Machine-learning estimates, not calculations

When the 1NN complex of Ba on the Ga sublattice with Li at an interstitial site in wurtzite GaN (P63mc) is calculated with ML-predicted HSE06, the defect-pair binding energy for Ba_Ga(-1) + Li_i(+1) → Ba_Ga–Li_i(0) is 0.78 eV. We ran surrogate HSE06 on the first-neighbour pair formed by the Y-on-Si substitution and C on the Si sublattice in alpha-quartz SiO2 (P3221) and found that its pair binding energy at total charge +1 is 1.72 eV. When Mn on the Si site paired with Na on the Si site in β-Si3N4 (P63/m) is calculated with estimated HSE06 (remark: shallow levels aren't counted), the thermodynamic charge transition level (-3/-4) from the valence band is 4.04 eV. We ran ML-HSE06 on Nb on the Hf sublattice and a single Hf interstitial side by side in monoclinic HfO2 (remark: shallow levels aren't counted) and found that its transition level below conduction band (+3/+2) is 2 eV.